Properties predicted by machine learning (not simulated directly)

With ML-r2SCAN, we obtain for Ti₆MnSe₂ (space group P-62m, hexagonal) a real part of the dielectric constant at a wavelength of 633 nm of -1.9.
With ML-r2SCAN+rVV10, we obtain for Hg5Se4S (space group R3m) a real part of the dielectric constant at a wavelength of 633 nm of 10.2.
Calculations on Ta3Ga5Si5Ir6 (space group Cm) with ML-r2SCAN yield a real part of the dielectric constant at a wavelength of 633 nm of 11.2.
Calculations on HoMgCu (space group P-62m) with ML-r2SCAN yield a real part of the dielectric constant at a wavelength of 633 nm of -9.6.
Calculations on MgYIr (space group C2/m, monoclinic) with ML-r2SCAN yield a real part of the dielectric constant at a wavelength of 633 nm of 0.2.
With ML-r2SCAN, we obtain for TiCoSc₂ (space group F-43m, cubic) a real part of the dielectric constant at a wavelength of 633 nm of 6.1.
With ML-r2SCAN, we obtain for BaY₂InO (space group P4/mmm, tetragonal) a real part of the dielectric constant at a wavelength of 633 nm of -1.7.
With ML-r2SCAN, we obtain for CeAuPb (space group P6₃/mmc, hexagonal) a real part of the dielectric constant at a wavelength of 633 nm of -0.8.
Calculations on Ba₂Mg₂AgAu (space group I4₁md, tetragonal) with ML-r2SCAN+rVV10 yield a real part of the dielectric constant at a wavelength of 633 nm of -10.2.
Calculations on MnCoSnRu₃Rh₂ (space group Pm, monoclinic) with ML-r2SCAN yield a real part of the dielectric constant at a wavelength of 633 nm of -5.9.
Calculations on Sc₆SAs₅ (space group C2/m, monoclinic) with ML-r2SCAN yield a real part of the dielectric constant at a wavelength of 633 nm of 10.0.
Calculations on YMg₁₀TiPt₁₂ (space group Pm, monoclinic) with ML-r2SCAN yield a real part of the dielectric constant at a wavelength of 633 nm of -8.5.